Estimates for ideal, clean interfaces

the Dy(0001)/Os(0001) interface was studied in estimated r²SCAN+rVV10, where its work of separation per unit area equals 4.23 J/m^2.
Within estimated r²SCAN+rVV10, Ag(001) on CaO(110) (rock salt structure) (remark: this method failed a lab check: a work of adhesion's change between two substrates) is found to have an interface separation energy of 1.21 J/m^2.